# Estimates from a network trained on simulations for real and hypothetical materials (not first-principles results)

Na6Nb8O15(AsO4)5 in R32 by ML-HSE => estimated band gap 0.00 eV
Ag3 Cl6 Tm1 in C2 by ML-HSE (remark: 4f levels left out) => estimated band gap 3.86 eV
La1 Ru1 S3 in P21/c by ML-HSE => estimated band gap 1.04 eV
Cs1 F4 In1 in Pmmn by ML-DD-r2SCANH with spin-orbit coupling => estimated band gap 9.99 eV
Tl3Ni2F7 in Cmmm by ML-HSE => estimated band gap 4.18 eV
Cd2SeBr2 in P-3m1 by ML-QSGW => estimated band gap 3.47 eV
YBSe3 in I41/amd by ML-evGW0 => estimated band gap 2.50 eV
SrUO2(TeO3)2 in P-1 by ML-HSE => estimated band gap 3.77 eV
Hf7TcO16 in Fm-3m by ML-PBE0 => estimated band gap 4.28 eV
In1 Nb2 O6 Sr1 in Fm-3m by ML-HSE => estimated band gap 0.00 eV
CsTmHgS3 in Cmcm by ML-HSE (remark: 4f levels left out) => estimated band gap 2.96 eV
Au1 B1 Se3 Y1 in Cmcm by ML-HSE => estimated band gap 1.39 eV
Be8 Ca1 Cd7 O16 in I-4 by ML-HSE => estimated band gap 3.13 eV
Ni3 Rb2 S4 in Fmmm by ML-HSE => estimated band gap 2.35 eV
Ba1 O5 Sn2 in P422 by ML-HSE => estimated band gap 3.17 eV
Cr1 In2 Mg1 O6 in P1 by ML-HSE => estimated band gap 2.33 eV